# Surrogate-model predictions for real and hypothetical materials

When the Dy2O3(110) [Ia-3]/BaTe(100) [Fm-3m] interface is calculated with ML-r2SCAN+rVV10 with HSE06 band edges (remark: 4f levels left out), the valence band step from BaTe to Dy2O3 is -2.2 eV.
We ran ML-r2SCAN+rVV10 with HSE06 band edges on the La2O2S(0001) [P-3m1]/In4Sn3O12(001) [P-1] interface and found that its valence band step from In4Sn3O12 to La2O2S is 1.5 eV.
When F-43m ZnTe(110) on I4/mmm Ba2ZrS4(001) is calculated with ML-r2SCAN+rVV10 with HSE06 band edges, the valence band step from Ba2ZrS4 to ZnTe is 0.9 eV.
We ran ML-r2SCAN+rVV10 with HSE06 band edges on the BaTe(100) [Fm-3m]/AlInN2(010) [Pmc2_1] [wurtzite (10-10)] interface and found that its valence band step from AlInN2 to BaTe is 0.6 eV.
When the BP(110) [F-43m]/La2Si2O7(011) [P2_1/c] interface, coincidence cell 2 is calculated with ML-r2SCAN+rVV10 with HSE06 band edges, the valence band step from La2Si2O7 to BP is 0.7 eV.
When the BN(110) [F-43m]/Si(100) [Fd-3m] interface is calculated with ML-r2SCAN+rVV10 with HSE06 band edges, the valence band step from Si to BN is -2.8 eV.
When the KTbS2(10-14) [R-3m]/Bi4Ge3O12(100) [I-43d] interface is calculated with ML-r2SCAN+rVV10 with HSE06 band edges (remark: 4f levels left out), the valence band step from Bi4Ge3O12 to KTbS2 is 1.5 eV.
When the HfO2(001) [P4_2/nmc]/ScAlN2(100) [Pmc2_1] [wurtzite (11-20)] interface is calculated with ML-r2SCAN+rVV10 with HSE06 band edges, the valence band step from ScAlN2 to HfO2 is -2.1 eV.